Estimated by a model fitted to DFT

estimated HSE06 run on α-Al2O3, Ga substituting for Al paired with Ta at an Al site (remark: shallow levels aren't counted) finished: location of ε(+1/0) above the valence band edge = 5.77 eV
ML-HSE06 run on monoclinic HfO2 (space group P21/c), single Na atom replacing Hf immediately neighbouring the Ba-on-Hf substitution (remark: shallow levels aren't counted) finished: ε(-1/-3) referenced to the valence band edge = 1.89 eV
ML-predicted HSE06 run on α-quartz SiO2 (space group P3221), Ga on Si's site next to Sc on Si's site (remark: shallow levels aren't counted) finished: energy of the -1/-2 transition above the valence band top = 3.27 eV
ML-estimated HSE06 run on monoclinic ZrO2, complex of Sn substituting for Zr and a single N interstitial at nearest-neighbour separation (remark: shallow levels aren't counted) finished: position of the +2/+1 level above the VBM = 2.03 eV